A fitted model's guesses for real and hypothetical materials:

| Formula | Symmetry | Case | Method | Remark | Defect formation enthalpy with the Fermi energy at midgap [eV] |
|---|---|---|---|---|---|
| Al2SbAs | P-4m2 | Pd on Al's site, in the growth that favours it most | ML-r2SCAN+rVV10 with HSE06 band edges | further charges may be stable | 2.7 |